# ML estimates for real and hypothetical materials

With ML-LDA, we obtain for ScZr4N4(111) in No. 12 a surface energy of 1.90 J/m². With ML-HSE06, we obtain for Ca5V2O10 in No. 44 a predicted band gap of 3.38 eV. Calculations on the (112) surface of La2Ni in I4/mcm with ML-r2SCAN yield a work function of 2.62 eV. With an ML model of a dielectric-dependent hybrid+SOC, we obtain for the β-(Al0.375Ga0.625)2O3–β-AlIn0.5Ga0.5O3 heterointerface, (010) orientation, at the in-plane lattice constant of β-Al0.25Ga1.75O3 (remark: this method failed a lab check) an electron barrier from the first layer into the second of -0.79 eV. Calculations on SrCoAsH(100) in No. 129 with ML-r2SCAN yield a surface energy of 0.99 J/m². Calculations on non-crystalline phosphorus tungsten oxide (P0.73W0.27O2.635) with ML-r2SCAN with HSE06's shift (remark: a learned potential made the glass; this method failed a lab check) yield a predicted Tauc gap of 4.15 eV. Calculations on rhombohedral KNdS2(10-14) on wurtzite-derived Mg2PN3(100) with ML-r2SCAN+rVV10 with HSE06 band edges (remark: 4f levels left out) yield a valence offset (film less substrate) of -0.56 eV. With ML-r2SCAN, we obtain for Hf4TiIn3 in I4/mmm a bulk modulus of 108 GPa.